According to ML-r²SCAN+rVV10, Cu₂O(110) with an Al(100) overlayer (remark: this method failed a lab check) has a W_sep of 2.49 J/m2.
According to ML-r²SCAN with hybrid band edges, a-Ga₀.₆Zr₀.₄O₁.₇/single-layer MoS₂ (remark: a learned potential made the glass; this method failed a lab check) has a conduction band offset (CBO, barrier for electrons) of 1.24 eV.
According to ML-r²SCAN with HSE06's shift, amorphous Ge-S-Sb (33 at.% S and 24 at.% Sb, balance Ge) (remark: a learned potential made the glass; this method failed a lab check) has an estimated optical band gap Eg from the Tauc plot of 0.45 eV.
According to ML-r²SCAN+rVV10, Na₂PtO₂(010) with a NiSb₂(101) overlayer (remark: this method failed a lab check) has a W_sep of 0.71 J/m2.
According to ML-r²SCAN+rVV10, the (11-20) surface of Na2Al2B2TeO10 (space group R3m) has an IP of 6.04 eV.
According to ML-r²SCAN+rVV10, C16H20Te6N6NiO22 (space group P-1) has an estimated band gap of 1.96 eV.
According to ML-HSE06 + SOC, the interface of In₀.₈₁₂₅Ga₀.₁₈₇₅As₀.₃₇₅P₀.₆₂₅ with In₀.₆₂₅Al₀.₁₂₅Ga₀.₂₅As on InP(001) (remark: this method failed a lab check) has a conduction band lineup (second layer measured from the first layer) of -0.10 eV.
At the ML-DFT-r2SCAN level, a neutral oxygen vacancy in triclinic ordered Al₀.₅Ga₁.₅O₃ (space group P1̄, No. 2) (O-rich regime) shows an energy of formation of 4.72 eV.
According to ML-DFT-r2SCAN, amorphous SiO₂/HfO₂ with a mixed-oxide dipole layer (75% U, 25% Ca) (remark: a learned potential made the glass; this method failed a lab check; the HfO2 is largely crystalline) has a threshold voltage shift of -0.289 V.
According to ML-DFT-PBEsol, orthorhombic Hf₄Mn₃Rh (space group Pmmm, No. 47) has an electron-phonon resistivity at 300 K of 24.8 μΩ-cm.
According to ML-DFT-r2SCAN, the (1 0 0) facet of cubic ZrCu₃ (space group Pm3̄m, No. 221) has a WF of 4.18 eV.
According to ML-r²SCAN+rVV10, amorphous titanium bismuth oxide (Ti₀.₈₉Bi₀.₁₁O₁.₉₄₅) (remark: a learned potential made the glass) has an elastic modulus (E) of 114 GPa.